ZnInAlO4 in Imm2, neutral Al vacancy, Al-rich by ML-r2SCAN meta-GGA → energy of formation 12.21 eV
La2Ir in #62, neutral point defect v_Ir, at the Ir-rich extreme by ML-r2SCAN meta-GGA → energy of formation 2.50 eV
BeO in F-43m, neutral O vacancy, O-rich by ML-r2SCAN meta-GGA → energy of formation 8.21 eV
Mg5Zr15Al12N4 in #187, neutral point defect v_N, at the N-rich extreme by ML-r2SCAN meta-GGA → energy of formation 3.94 eV
W3Sc in #225, neutral point defect v_W, at the W-rich extreme by ML-r2SCAN meta-GGA → energy of formation 2.01 eV
Rb3Y2ScO6 in #12, neutral point defect v_Sc, at the Sc-rich extreme by ML-r2SCAN meta-GGA → energy of formation 13.59 eV
Li(NH3)I in #146, neutral point defect v_N, at the N-rich extreme by ML-r2SCAN meta-GGA → energy of formation 2.71 eV
LiCaBr3 in #3, neutral point defect v_Br, at the Br-rich extreme by ML-r2SCAN+rVV10 → energy of formation 4.25 eV
MgPdSn4 in I4/mcm, neutral Mg vacancy, Mg-rich by ML-r2SCAN meta-GGA → energy of formation 0.74 eV
Tl2BrCl in #123, neutral point defect v_Br, at the Br-rich extreme by ML-r2SCAN+rVV10 → energy of formation 3.23 eV
ScRu2Sn in #225, neutral point defect v_Sn, at the Sn-rich extreme by ML-r2SCAN meta-GGA → energy of formation 4.31 eV
SrMoO4 in I41/a, neutral O vacancy, O-rich by ML-r2SCANh → energy of formation 5.42 eV
Ca3ZnN in #221, neutral point defect v_N, at the N-rich extreme by ML-r2SCAN+rVV10 → energy of formation 2.77 eV
Nb3B3C in #63, neutral point defect v_Nb, at the Nb-rich extreme by ML-r2SCAN meta-GGA → energy of formation 3.43 eV
Ba11Zr6Mo2O8 in I4/mcm, neutral Zr vacancy, Zr-rich by ML-r2SCAN meta-GGA → energy of formation 2.20 eV
Hf13Ta4C16N in #202, neutral point defect v_C, at the C-rich extreme by ML-r2SCAN meta-GGA → energy of formation 0.71 eV